# Machine-learning estimates for known or invented materials (not simulated directly)

When Mg4HfPd15 [P4/mmm, no. 123] is calculated with ML-r²SCAN, the wavelength of the reflectance dip is 683 nm.